Estimated by a model fitted to DFT

| Formula | Method | Remark | Result |
|---|---|---|---|
| Be<sub>2</sub>C(111)/CaSnF<sub>6</sub>(11-20) junction | estimated r²SCAN+rVV10 | - | work of separation per unit area 1 J/m2 |
| La(111) on TiO2(101) (rutile structure) | estimated r²SCAN+rVV10 | this method failed a lab check: a work of adhesion's change between two substrates | interface separation energy 2.2 J/m2 |
| rhombohedral MoS<sub>2</sub>(0001)/KLaTe<sub>2</sub>(11-20) junction | estimated r²SCAN+rVV10 | - | work of separation per unit area 0.3 J/m2 |
| Ba<sub>3</sub>As<sub>2</sub>O<sub>8</sub>(0001)/MoSe<sub>2</sub>(0001) junction | estimated r²SCAN+rVV10 | - | work of separation per unit area 0.3 J/m2 |
| CuAu(110)/Ir(110) junction | estimated r²SCAN+rVV10 | - | work of separation per unit area 4.1 J/m2 |
| P213 RhSi(100) on P63/mmc CuS(0001) | estimated r²SCAN+rVV10 | - | work of separation per unit area 1.6 J/m2 |
| IrO<sub>2</sub>(100)/NdPdBi(110) junction | estimated r²SCAN+rVV10 | this method failed a lab check: work of separation | work of separation per unit area 3 J/m2 |
| Al(110)/PtCoO<sub>2</sub>(11-20) junction | estimated r²SCAN+rVV10 | - | work of separation per unit area 3.3 J/m2 |
| Pm-3m SrHg(110) on R-3m NaInSe2(10-14) | estimated r²SCAN+rVV10 | this method failed a lab check: work of separation | work of separation per unit area 1 J/m2 |
| Li(110)/YGa<sub>2</sub>(10-11) junction | estimated r²SCAN+rVV10 | - | work of separation per unit area 1.7 J/m2 |
| Cu2ZnGeS4(001) with a polar orthorhombic ZrO2(100) overlayer | estimated r²SCAN+rVV10 | - | work of separation per unit area 1 J/m2 |
| NbSb<sub>2</sub>(10-1)/LaCu<sub>2</sub>(0001) junction | estimated r²SCAN+rVV10 | - | work of separation per unit area 2 J/m2 |
| CdTe(111)A/RbO(011) junction | estimated r²SCAN+rVV10 | - | work of separation per unit area 0.3 J/m2 |
| ZrRh<sub>3</sub>(100)/Hf<sub>5</sub>Ge<sub>3</sub>(10-10) junction | estimated r²SCAN+rVV10 | - | work of separation per unit area 5.5 J/m2 |
| SrS(100)/MgH<sub>2</sub>(110) junction | estimated r²SCAN+rVV10 | - | work of separation per unit area 0.5 J/m2 |
| SrRuO<sub>3</sub>(100)/Al(110) junction | estimated r²SCAN+rVV10 | - | work of separation per unit area 2.8 J/m2 |
| Fm-3m Pd(111) on Fm-3m K2Se(111) | estimated r²SCAN+rVV10 | this method failed a lab check: work of separation | work of separation per unit area 0.8 J/m2 |
| P63/mmc Ta2GaC(0001) on P6/mmm YbSi2(11-20) | estimated r²SCAN+rVV10 | - | work of separation per unit area 3.4 J/m2 |
| TlInTe<sub>2</sub>(110)/Th<sub>2</sub>N<sub>2</sub>Te(101) junction | estimated r²SCAN+rVV10 | - | work of separation per unit area 0.7 J/m2 |
| Pb(001) on top of N-terminated TaN(10−12) (tungsten carbide type) | estimated r²SCAN+rVV10 | this method has passed no lab check, and failed one on pairs that react | interface separation energy 0.9 J/m2 |
| Ta<sub>2</sub>C(0001)/MgPd(111) junction | estimated r²SCAN+rVV10 | - | work of separation per unit area 3.7 J/m2 |
| hexagonal NbN(10-11)/CaAg(010) junction | estimated r²SCAN+rVV10 | - | work of separation per unit area 1.8 J/m2 |
| I4/mmm Gd2BiO2(001) on Fddd BaAu2P4(001) | estimated r²SCAN+rVV10 | this method failed a lab check: work of separation | work of separation per unit area 2.4 J/m2 |
| P-1 HfZrO4(101) [baddeleyite (-101)] on P3121 Se(10-10) | estimated r²SCAN+rVV10 | - | work of separation per unit area 0.5 J/m2 |